Machine-learning estimates, not calculations

compound	functional	remark	work of separation [J/m²]
tetragonal Hf3Te2(001)/rhombohedral B6O(10-11) interface	ML-predicted r2SCAN+rVV10	this method failed a lab check: work of separation	0.74
I-42d MgSiAs2(101) on I-42d AgGaS2(101)	ML-predicted r2SCAN+rVV10	-	0.87
R-3m NaHoS2(0001) on I41/a SrMoO4(101)	ML-predicted r2SCAN+rVV10	-	0.83
cubic SrTl(110)/hexagonal NdGa2(10-11) interface	ML-predicted r2SCAN+rVV10	-	1.58
cubic Cu15Si4(110)/cubic YPtSb(110) interface	ML-predicted r2SCAN+rVV10	this method failed a lab check: work of separation	2.39
hexagonal Nb3Te4(10-10)/rhombohedral RbIO3(11-20) interface	ML-predicted r2SCAN+rVV10	this method failed a lab check: work of separation	1.45
cubic C(110)/cubic GeTe(110) interface	ML-predicted r2SCAN+rVV10	-	3.14
orthorhombic PdGe(011)/TaN(10-10) [P-6m2] interface	ML-predicted r2SCAN+rVV10	-	1.22
monoclinic Ni3Sn4(001)/trigonal SiTe2(0001) interface	ML-predicted r2SCAN+rVV10	-	0.99
cubic Cu(110)/TaN(10-11) [P-62m] interface	ML-predicted r2SCAN+rVV10	-	2.67
P-6m2 ZrTe(11-20) on P6/mmm YCo5(10-10)	ML-predicted r2SCAN+rVV10	-	2.98
rhombohedral Ti2O3(0001)/cubic AuZn(111) interface	ML-predicted r2SCAN+rVV10	-	1.91